Ru(11-20)/monolayer α-In2Se3 (tetrahedral In down) junction by ML-r2SCAN+rVV10 with HSE06 band edges (remark: this method failed a lab check) → barrier height Φ_Bn 0.3 eV
Ge–Si–Te glass (13 at.% Ge, 10 at.% Si and 77 at.% Te) by ML-r2SCAN+D3 (remark: a learned potential made the glass) → energy of formation 0.1 eV atom⁻¹
silicon aluminum boron oxide glass (Al/(Si+Al+B) = 0.21, B/(Si+Al+B) = 0.2) by ML-r2SCAN with HSE06's shift (remark: a learned potential made the glass; this method failed a lab check) → predicted band gap energy by the Tauc method 7.2 eV
HfAlON glass (26.9 at.% Hf, 14.5 at.% Al, 25.2 at.% O and 33.4 at.% N) by ML-r2SCAN with HSE06's shift (remark: a learned potential made the glass; this method failed a lab check) → predicted band gap energy by the Tauc method 3.4 eV
ScInO3 (space group Ama2) by ML-r2SCAN and r2SCAN+rVV10 → ε_∞ 4.2
Imma Zn2SnO4(101) [spinel (111)] on Pna21 ZnGeN2(100) by ML-r2SCAN+rVV10 with HSE06 band edges → ΔE_v (Zn2SnO4 relative to ZnGeN2) -1.1 eV
Pm-3m CuAu3(100) on Pbca ZnSb(100) by ML-r2SCAN+rVV10 with HSE06 band edges (remark: this method failed a lab check) → barrier height Φ_Bn 0.6 eV
BaTi8S16 (space group P-3m1) by ML-r2SCAN+rVV10 → elastic shear modulus 26 GPa
BeSiN2 (space group Pna21), Ir on Si's site by an ML model of the study of a defect (r2SCAN, against HSE06's band edges) (remark: further charges may be stable) → defect formation enthalpy at mid-gap E_F under the growth conditions most favourable to the defect 5.8 eV
interface between crystalline MoTa and a-Al2O3 by ML-r²SCAN (remark: a learned potential made the glass; this method failed a lab check) → effective metal work function 4.2 eV
a-Nd2Ti2O7 on top of 4H-SiC by ML-r2SCAN with hybrid band edges (remark: a learned potential made the glass; this method failed a lab check; 4f levels left out) → electron injection barrier -0.1 eV
LaTi8Te7 (space group Cmmm), Te migration by the interstitial mechanism, path: the easiest by ML-r2SCAN on a learned potential's paths → migration energy ΔE_m 0.8 eV
amorphous Si49Zr29Ca17Al5 oxynitride with 28% N by ML-r2SCAN+rVV10 (remark: a learned potential made the glass) → formation energy E_f -2.7 eV atom⁻¹
Zr3Fe2C (space group P4132) by ML-r²SCAN → ħω_p 1.4 eV
Cs2SiAs2 (space group Ibam), (110) surface by ML-r²SCAN → surface energy 0.2 J/m2
(10-15)-oriented SrPdP surface (space group P-6m2) by ML-r²SCAN → work function Φ 3.4 eV
La3TaO7(100) [Cmcm]/PrOI(001) [P4/nmm] by ML-r2SCAN+rVV10 (remark: this method failed a lab check) → work of separation 0.3 J/m2
interface between largely disordered Ti3Ni and a-HfO2 by ML-r²SCAN (remark: a learned potential made the glass) → rigid work of separation 4.2 J/m2
HfSb2ON4 (space group Cmcm), (001) surface by ML-r²SCAN → VBM depth below vacuum 5.3 eV
(001)-oriented CaTlSn2 surface (space group P4/mmm) by ML-r2SCAN+rVV10 → surface energy 0.7 J/m2
Te2SO7 (space group Pmn2_1) by ML-HSE → ε_∞ 3.6
Sn2Pd3Ru4Se18 (space group R-3) by ML-r²SCAN → formation energy per atom -0.4 eV atom⁻¹
amorphous Nb96Si4 oxide by ML-r2SCAN+rVV10 (remark: a learned potential made the glass) → formation energy E_f -2.8 eV atom⁻¹
C11H11FN2O (space group P21) by ML-r2SCAN+rVV10 → predicted band gap 3.5 eV
ZrSi2(010) [Cmcm] on an Ag2O(110) [Pn-3m] substrate by ML-r2SCAN+rVV10 with HSE06 band edges (remark: this method failed a lab check) → barrier height Φ_Bn 0.0 eV
BaSnSi3O9 (space group P-6c2), Al on the Sn site (AlSn), optimal growth conditions for forming the defect by ML-r2SCAN with HSE06 band edges (remark: further charges may be stable) → defect formation energy at mid-gap 0.3 eV
La2Be2GeO7 (space group P-421m) by ML-r²SCAN → ε_∞ 3.6
LaGa2(10-11) [P6/mmm] on an Y2SiO5(10-1) [C2/c] substrate by ML-r2SCAN+rVV10 with HSE06 band edges (remark: this method failed a lab check) → barrier height Φ_Bn 1.9 eV
La4Sc3Ge3 (space group I4/mmm) by ML-r²SCAN → compression modulus 57 GPa
Al6In3Ag2 (space group P3_1) by ML-r2SCAN, quasi-harmonic to first order → r²SCAN orientation-averaged coefficient of linear thermal expansion at room temperature 19 10⁻⁶/K
ZnGa4ON4 (space group Cmc21) by ML-r2SCAN+rVV10 → elastic shear modulus 91 GPa
Sb (space group R-3m), tungsten dissolved at low concentration by ML-r2SCAN+rVV10 → solution energy E_sol (elemental solute reference) 3.2 eV